Properties predicted by machine learning for real and hypothetical materials (not simulated directly).

Task: estimate the ML-r2SCAN with hybrid band edges result for a GaN channel with an amorphous Ge0.7Y0.3O1.85 dielectric (remark: a learned potential made the glass; this method failed a lab check).
Answer: electron barrier height 1.18 eV

Task: estimate the ML-r2SCAN with hybrid band edges result for a GaN channel with an amorphous Ti0.6La0.4O1.31N0.33 dielectric (remark: a learned potential made the glass; this method failed a lab check).
Answer: electron barrier height 0.86 eV